Machine-learning estimates, not calculations

{"compound": "2H-WS2", "space_group": "P63/mmc", "system": "Li on W's site next to a vacancy of W", "method": "ML-DFT-HSE06", "remark": "shallow levels aren't counted", "(0/1-) level relative to the valence band maximum [eV]": 0.18}
{"compound": "α-alumina", "space_group": "R-3c, No. 167", "system": "pair made of a vanadium interstitial and a F interstitial", "method": "surrogate DFT-HSE06", "remark": "shallow levels aren't counted", "(1-/2-) level relative to the valence band maximum [eV]": 7.73}
{"compound": "zircon (ZrSiO4)", "system": "pair made of Re at the Zr position and Cd at the Si position", "method": "ML-DFT-HSE06", "remark": "shallow levels aren't counted", "(0/1-) level relative to the valence band maximum [eV]": 3.49}
{"compound": "2H-WSe2", "space_group": "P63/mmc", "system": "La on W's site next to Si on W's site", "method": "estimated DFT-HSE06", "remark": "shallow levels aren't counted", "(2-/3-) level relative to the valence band maximum [eV]": 1.38}
{"compound": "β-silicon nitride", "space_group": "P6_3/m, No. 176", "system": "pair made of Sn at the Si position and P at the Si position", "method": "ML-predicted DFT-HSE06", "remark": "shallow levels aren't counted", "(1+/1-) level relative to the valence band maximum [eV]": 3.58}
{"compound": "IGZO", "space_group": "P2/m, No. 10", "system": "pair made of an O vacancy and Nb at the Zn position, ordered arrangement of the alloy atoms", "method": "ML-predicted DFT-HSE06", "remark": "shallow levels aren't counted", "(2+/1+) level relative to the valence band maximum [eV]": 2.61}
{"compound": "aluminum nitride", "system": "pair made of O at the N position and B at the Al position", "method": "ML-DFT-HSE06", "remark": "shallow levels aren't counted", "(1+/1-) level relative to the valence band maximum [eV]": 5.05}
{"compound": "2H-molybdenum disulfide", "space_group": "P6_3/mmc, No. 194", "system": "pair made of O at the S position and Ca at the Mo position", "method": "ML-estimated DFT-HSE06", "remark": "shallow levels aren't counted", "(1-/2-) level relative to the valence band maximum [eV]": 0.65}
{"compound": "monoclinic hafnium oxide", "space_group": "P2_1/c, No. 14", "system": "pair made of Li at the Hf position and C at the O position", "method": "surrogate DFT-HSE06", "remark": "shallow levels aren't counted", "(2-/3-) level relative to the valence band maximum [eV]": 4.16}
{"compound": "zinc-blende GaAs", "space_group": "F-43m", "system": "As on Ga's site next to Cl on As's site", "method": "ML-DFT-HSE06", "remark": "shallow levels aren't counted", "(2+/1+) level relative to the valence band maximum [eV]": 0.86}
{"compound": "monoclinic gallium oxide", "system": "pair made of Y at the Ga position and Ta at the Ga position", "method": "ML-predicted DFT-HSE06", "remark": "shallow levels aren't counted", "(1+/0) level relative to the valence band maximum [eV]": 3.81}
{"compound": "cadmium telluride", "system": "pair made of a Li interstitial and Cl at the Te position", "method": "estimated DFT-HSE06", "remark": "shallow levels aren't counted", "(2+/0) level relative to the valence band maximum [eV]": 1.38}